formula	space group	system	theory	close anti-site pair energy [eV]
rhombohedral PbZn7O16	R-3	Zn–Pb exchange defect, charge: 0	ML-DFT (r2SCAN)	1.0